These calculated values have been blurred a little, so none is exact

{"compound": "2H-AlN", "system": "extra N atom between lattice sites immediately neighbouring one Ge atom in place of a host Al atom", "method": "approximate HSE06", "remark": "the host may rearrange around Ge_Al–N_i(-4); Ge_Al–N_i(-4) may not be converged", "binding energy for E_F pinned at the conduction band's bottom [eV]": 0.96}
{"compound": "HfO2", "space_group": "Pca21", "system": "Mg on Hf's site next to Ta on Hf's site", "method": "approximate HSE06", "remark": "some electrons of Mg_Hf–Ta_Hf(-5) may be the host's own; Mg_Hf–Ta_Hf(-5) may not be converged; some electrons of Mg_Hf–Ta_Hf(-6) may be the host's own; Mg_Hf–Ta_Hf(-6) may not be converged", "ε(-5/-6) measured down from the conduction band edge [eV]": 0.53}
{"compound": "diamond", "system": "mobile interstitial Zn in charge state +2", "method": "approximate r2SCAN", "activation energy for migration (in all three dimensions) [eV]": 0.41}
{"compound": "β-Ga2O3", "system": "nearest-neighbour configuration of one N atom in place of a host O atom and Ca on the Ga sublattice", "method": "approximate HSE06", "equilibrium binding energy at the host's own trapped hole's level [eV]": 0.94}